Ta3Os [Fm-3m] by ML-r2SCAN meta-GGA => bulk modulus 259 GPa
ZnGa2OSe3 [P1] by ML-r2SCAN+rVV10 => bulk modulus 56 GPa
La5Sn2As [I4/mcm] by ML-r2SCAN meta-GGA => bulk modulus 49.3 GPa
Ba7CaPd2Au2 [P3m1] by ML-r2SCAN meta-GGA => bulk modulus 15.8 GPa
Sr2NiRh3Si4 [P-4m2] by ML-r2SCAN meta-GGA => bulk modulus 115 GPa
Hf6AlC4 [Cmcm] by ML-r2SCAN meta-GGA => bulk modulus 190 GPa
Ti4OBi3 [P3m1] by ML-r2SCAN meta-GGA => bulk modulus 64 GPa
LuHg2 [Fd-3m] by ML-r2SCAN meta-GGA => bulk modulus 79 GPa
YRh [Cmcm] by ML-r2SCAN meta-GGA => bulk modulus 102 GPa
EuPd2Si2 [Pca21] by ML-r2SCAN meta-GGA => bulk modulus 114 GPa
Bi2ZrO4S [P4/mmm] by ML-r2SCAN+rVV10 => bulk modulus 123 GPa
Sc2Ta3O9 [Im-3] by ML-r2SCAN meta-GGA => bulk modulus 215 GPa
Ca8Cr3RhV4O24 [P-1] by ML-r2SCAN+U+rVV10 => bulk modulus 195 GPa
UGe15S8O8 [P1] by ML-r2SCAN meta-GGA => bulk modulus 21.5 GPa
AgCuPdO4 [Imma] by ML-r2SCAN meta-GGA => bulk modulus 146 GPa
Sc7Ti15Pd23Au2 [Cmc21] by ML-r2SCAN meta-GGA => bulk modulus 147 GPa